Surrogate-model predictions

Crystal  Symmetry  Case  Theory  Remark  Result
sapphire (Al2O3)  -  complex formed by substitutional Fe on the Al site and a C interstitial defect  ML-estimated DFT-HSE06  -  pair binding energy (neutral defects, energy cost of separating the pair) 1.38 eV
rutile (TiO2)  -  complex formed by substitutional Zn on the Ti site and a C interstitial defect  ML-predicted DFT-HSE06  -  pair binding energy (Fermi level in the middle of the gap, energy cost of separating the pair) 1.14 eV
beta-Ga2O3  #12  complex formed by a C interstitial defect and interstitial Ga  ML-predicted DFT-HSE06  -  pair binding energy (neutral defects, energy cost of separating the pair) 1.23 eV
orthorhombic HfO2  #29  complex formed by antisite O on the Hf sublattice and a vacancy on the O sublattice  ML-predicted DFT-HSE06  -  pair binding energy (neutral defects, energy cost of separating the pair) 3.55 eV
zincblende Si0.5Ge0.5  #216  complex formed by substitutional As on the Si site and substitutional Ba on the Si site, alloy in an ordered configuration  surrogate DFT-HSE06  -  pair binding energy ((As_Si–Ba_Si)^{•} from As_Si^{•} + Ba_Si^{×}, energy cost of separating the pair) 0.24 eV
bixbyite In2O3  Ia-3  Sn on In's site next to interstitial Co  estimated DFT-HSE06  -  pair binding energy ((Sn_In–Co_i)^{••} from Sn_In^{•} + Co_i^{•}, energy cost of separating the pair) -0.43 eV
4H-SiC  P63mc  vanadium (V, which isn't a vacancy) on Si's site next to vanadium (V, which isn't a vacancy) on Si's site  ML-DFT-HSE06  shallow levels aren't counted  donor ionization energy (1+/0) 2.21 eV
wurtzite GaN  P63mc  Y on Ga's site next to interstitial vanadium (V, which isn't a vacancy)  ML-DFT-HSE06  -  pair binding energy (Fermi level at the conduction band minimum, energy cost of separating the pair) 0.39 eV